Mg3PdCu2 (P4/mmm, #123) / ML-DFT (r2SCAN) / plasma frequency: 7.59 eV
Ca2ScTaMnSi3 (P2), (001) surface / ML-DFT (r2SCAN) / work function: 2.40 eV
Sr2Rh6P5 (I4/mmm), (105) surface / ML-RPBE / adsorption energy of H by RPBE: -0.16 eV
GeSiSe3 (P2_1/c, #14), neutral V_Si center, Si-rich / ML-DFT (r2SCAN) / formation energy: 2.50 eV
amorphous GeSiTeSe (atomic ratio Ge:Si:Te:Se = 28:9:57:6) / ML-r2SCAN with HSE06's shift (remark: a learned potential made the glass; this method failed a lab check) / estimated Tauc gap: 0.64 eV
Pt3Tc electrode on a-HfO2 / ML-DFT (r2SCAN) (remark: a learned potential made the glass) / unrelaxed work of separation: 1.91 J/m²
SrRh2Al8 (Pbam, #55) / ML-DFT (r2SCAN) / plasma frequency: 3.01 eV
K(110) on top of Ca-ended CaZrO3(010) / ML-r2SCAN+rVV10 with HSE06 band edges / electron barrier: 1.27 eV
CaCo2GeP (I4mm, #107) / ML-DFT (r2SCAN) / formation energy: -0.64 eV/atom
(001)-oriented Zr23S32 surface (P1, #1) / ML-DFT (r2SCAN) / work function: 4.09 eV
BAsS4 (I222, #23), Si_B center, at the chemical potential limit most favorable to the defect / ML-r2SCAN+rVV10 with HSE06 band edges (remark: further charges may be stable) / formation energy with Fermi level in mid gap: 0.99 eV
SiS2(110) [Ibam]/BaSrTi2O6(100) [I4mm] [perovskite (110)] heterostructure, coincidence cell 2 / ML-r2SCAN+rVV10 with HSE06 band edges / valence offset (film less substrate): -0.03 eV